Approximate values from a learned model for possibly hypothetical materials

When a CaHfO₃/SrTi₀.₅Hf₀.₅O₃ heterostructure, pseudomorphic on SrTiO₃(001) is calculated with an ML model of a dielectric-dependent hybrid+SOC (remark: this method failed a lab check), the ΔEv (CaHfO₃ relative to SrHf₀.₅Ti₀.₅O₃) is -0.1 eV.
When the TiN/GaSb(100) metal-semiconductor junction is calculated with ML-r2SCAN, the energy per unit interface area is 1.7 J/m2.
When glassy Nb₀.₅₉Ta₀.₃₄Si₀.₀₇Ox is calculated with ML-r2SCAN (remark: a learned potential made the glass), the dielectric constant κ (static) is 20.
When Ag₉Te₃At₃AuBr (P3m1) is calculated with ML-HSE06, the estimated band-gap energy is 0.8 eV.
We ran ML-r2SCAN on the bismuth tantalum sulfide BiTa₃S₆ (P6̄2m) and found that its E_form is -1.1 eV atom⁻¹.
When the barium tin oxide BaSn₂O₃ (Pnna) is calculated with ML-r2SCAN, the total (electronic + ionic) dielectric constant is 13.
We ran ML-r2SCAN+U on the lithium iron fluoride Li₂FeF₄ (P6₃/mmc) and found that its compression modulus is 68 GPa.
When Cd₄Ga₃Hg₂Pt₉ intermetallic (P3m1) is calculated with ML-optB86b-vdW, the estimated band-gap energy is 0.0 eV.
We ran ML-r2SCAN on NbPt₁₄Zn intermetallic (P4/mmm) and found that its estimated band-gap energy is 0.0 eV.
We ran ML-r2SCAN on La₄C₂N₅ (C2/m) and found that its orientation-averaged linear expansion coefficient α(300 K) is 10 ppm/°C.
We ran ML-r2SCAN+rVV10 with HSE06 band edges on Rb vacancy in Rb4Na2Er2TaCl17 (P-4) (in the growth that favours it most) (remark: further charges may be stable) and found that its midgap formation energy is 0.9 eV.
We ran ML-r2SCAN with HSE06 band edges on interstitial oxygen (Oᵢ) in ZnSiO₃ (C2/c) (defect formation energy minimized over growth conditions) (remark: further charges may be stable) and found that its midgap formation energy is 2.9 eV.
We ran ML-r2SCAN+rVV10 on P6₃/mmc Be(0001) on Pm3̄n Nb₃Au(100) (remark: this method failed a lab check) and found that its ideal work of separation is 3.7 J/m2.
We ran ML-r2SCAN on a neutral vacancy on the nitrogen sublattice (V(N)) in Ga₂₆AlMgNaC₆N₂₀ (P312) (N-rich regime) and found that its defect formation energy is 2.6 eV.
We ran ML-r2SCAN+rVV10 on glassy Ni–Sn–Fe–Si (34 at.% Ni, 8 at.% Sn, 6 at.% Fe and 52 at.% Si, ρ = 2.341 g/cm³) (remark: a learned potential made the glass) and found that its Young's modulus (Y) is 128 GPa.
When glassy Ca–Si–As–Se (28 at.% Ca, 23 at.% Si, 23 at.% As and 26 at.% Se) is calculated with ML-r2SCAN+rVV10 (remark: a learned potential made the glass), the formation energy is -0.9 eV atom⁻¹.
We ran ML-HSE06 on Ga₂ZnSrB₂H₄O₁₀ (P2/c) and found that its estimated band-gap energy is 5.6 eV.
When Fᵢ migration in rhombohedral HoOF (ion charge: -1, path: the easiest) is calculated with ML-r2SCAN on a learned potential's paths, the migration barrier is 0.8 eV.
We ran ML-r2SCAN on a (0001)-oriented surface of Al₄As₆O₂₁ (P6̄2c) and found that its valence band maximum below the vacuum level is 7.8 eV.
When C12H13N3O6 (P21) is calculated with ML-r2SCAN+rVV10, the average electron effective mass is 11 m0.
We ran ML-r2SCAN+rVV10 with HSE06 band edges on the As(011̄2)/1L-MoSi₂N₄ contact (remark: this method failed a lab check) and found that its electron barrier height is 0.8 eV.
We ran ML-r2SCAN+rVV10 on the WSi₂(001)/Ba(110) interface (remark: this method failed a lab check) and found that its ideal work of separation is 2.2 J/m2.
When SiO₂/HfO₂ (amorphous, oxide dipole layer with Mo/Yb = 50/50) is calculated with ML-r2SCAN (remark: a learned potential made the glass; this method failed a lab check; the HfO2 is largely crystalline), the threshold voltage shift ΔVth is -0.12 V.
We ran ML-HSE06+SOC on a Ga₀.₄₃₇₅In₀.₅₆₂₅P/AlSb₀.₈₇₅P₀.₁₂₅ heterostructure, pseudomorphic on InP(110) (remark: this method failed a lab check) and found that its ΔEc (AlP₀.₁₂₅Sb₀.₈₇₅ relative to In₀.₅₆₂₅Ga₀.₄₃₇₅P) is 0.4 eV.
When the thulium copper manganese sulfide Tm₃Cu₂Mn₅S₁₀ (P2₁) is calculated with ML-r2SCAN, without spin-orbit coupling, over all directions, the average electron effective mass is 2.4 m0.
When the (211) surface of Sr2BiO4 (Pbam) is calculated with ML-r2SCAN+rVV10, the E_vac − EF is 3.9 eV.
We ran ML-r2SCAN on TaSi2 on H-terminated diamond(001) and found that its energy per unit interface area is 2.5 J/m2.
We ran ML-r2SCAN on a dilute Mn solute in Ti (P63/mmc) and found that its solution energy referenced to the solute's elemental chemical potential is 0.1 eV.
We ran ML-r2SCAN on a (101̄)-oriented surface of AgSbSO₂F₆ (P2₁/c) (from the bulk band edges) and found that its valence band maximum below the vacuum level is 7.7 eV.
We ran ML-r2SCAN on glassy magnesium tantalum silicon oxynitride (Mg₀.₃₆Ta₀.₃₅Si₀.₂₉O₁.₀₂₄N₀.₅₂₇) (remark: a learned potential made the glass) and found that its formation energy is -2.2 eV atom⁻¹.
We ran ML-r2SCAN+U on CdIn2O4 (Fd-3m) (at 300 K) and found that its isotopically pure lattice thermal conductivity is 18 W/m-K.
We ran ML-HSE06+SOC on a Ga₀.₈₁₂₅In₀.₁₈₇₅Sb/Ga₀.₇₅In₀.₂₅Sb heterostructure, pseudomorphic on In₀.₂₅Al₀.₇₅Sb(001) (remark: this method failed a lab check) and found that its ΔEv (In₀.₁₈₇₅Ga₀.₈₁₂₅Sb relative to In₀.₂₅Ga₀.₇₅Sb) is 0.0 eV.